A machine-learned model estimated all of the following values to approximate the stated functional; they are not calculations or measurements. Some random noise has been added.

The ML-HSE06 result for the total association energy (energy released when the vacancy and all dopants come together, all species neutral) of the vacancy-dopant cluster Mg2Ga2V in germanium is about 4.2 eV.
In the case of a substitutional Be atom in the first coordination shell of one Te atom in place of a host Ge atom in Ge (Fd-3m), the binding energy (drop in energy from two distant neutral defects to one neutral pair) from ML-HSE06 is 2.4 eV.
For Pd(001) on SnO2(101) (rutile structure) with F at a coverage of 0.55 ML between them (remark: not checked against measurements), we find the ML-r2SCAN work of separation after relaxation to be 1.6 J/m2.
Evaluating the interfacial segregation energy (energy at the preferred interface site, taking the semiconductor interior as zero) for the Na/Ge(111) heterointerface hosting Al occupying one Ge site (remark: an idealized interface) with ML-r2SCAN gives about -0.3 eV.
For the complex binding energy (sum of the two neutral formation energies minus that of the neutral pair) of the first-neighbour pair formed by an interstitial Cl atom and one Sr atom in place of a host Ge atom in germanium, ML-HSE06 yields 2.0 eV.
ML-HSE06 | a vacancy with one Te and three C on neighbouring lattice sites in Ge (Fd-3m) | total binding energy (fully separated minus clustered, neutral charge states throughout) | 3.3 eV
For a vacancy with two Mg and one In on neighbouring lattice sites in silicon (remark: all defects neutral), ML-HSE06 gives the cumulative binding energy as 5.5 eV.
For the first-neighbour pair formed by Bi occupying one Ge site and interstitial Li in GeO2 (P42/mnm), the neutral complex binding energy expected from ML-HSE06 is 0.3 eV.
The value we adopt for the ML-r2SCAN solute segregation energy (energy with the dopant at its preferred interface site less that with it in the semiconductor) of an interface between CoSi and Si(111) containing the Zr interstitial (remark: an idealized interface) is about -3.4 eV.
Going by ML-HSE06, the binding energy (separated minus paired, all defects neutral) for silicon with one P atom in place of a host Si atom sitting right next to one Y atom in place of a host Si atom should be 1.76 eV.
The ML-HSE06 data give the neutral-pair binding energy (positive when the pair is more stable than its separate neutral parts) for a single Nb atom replacing Ge as a nearest neighbour of a single Hf atom replacing Si in SiGe (F-43m) as 1.8 eV.
Q: What is the ML-r2SCAN+rVV10 impurity-modified work of separation for Ba(110)/Ni2Si(210) (Co2Si structure) with 1 ML of C between film and substrate (remark: this method has passed no lab check, and failed one on pairs that react)? A: 2.1 J/m².
